Estimates for ideal, clean interfaces

According to ML-r2SCAN+rVV10, cubic Co$_2$MnSi(110) grown on hexagonal Hf(0001) has a work of separation per unit area of 4.43 J/m2.